A fitted model's guesses for known or invented materials (not simulated directly):

| Compound | Space group | Method | Imaginary part of the dielectric constant at a wavelength of 633 nm |
|---|---|---|---|
| AlGa3 | I4/mmm | ML-r²SCAN | 23.7 |
| Ce3Y3GeSe4 | P1 | ML-r²SCAN | 7.3 |
| Th2ZnN | Cmcm, no. 63 | ML-r²SCAN | 20.2 |
| SrMg2InSn | I4mm | ML-r²SCAN | 23.5 |
| HfNb2Ga3Ir3 | P-62m, no. 189 | ML-r²SCAN | 26.8 |
| Sr4SnSb4Pd8 | Pmm2 | ML-r²SCAN | 11.4 |
| Li4ZnGa2 | Pm | ML-r²SCAN | 10.3 |
| Pd7Ge2Sb | I4/mmm, no. 139 | ML-r²SCAN | 18.3 |
| Nd5Rh19B6 | P6/mmm, no. 191 | ML-r²SCAN | 23.0 |
| Y4Si12AgPd | Cmme, no. 67 | ML-r²SCAN | 24.3 |
| Ca5Ga | Pbcm, no. 57 | ML-r²SCAN | 7.3 |
| Mg6IrGe5 | Immm | ML-r²SCAN | 13.3 |
| Mg13Ti4ZnGa2 | Cmcm, no. 63 | ML-r²SCAN | 23.6 |
| CeFeSi2 | Pnma, no. 62 | ML-r²SCAN | 19.1 |
| Ca2MgIr4Ga3 | P-4m2, no. 115 | ML-r²SCAN | 21.9 |
| Cr2CuIr | I4/mmm | ML-r²SCAN | 33.0 |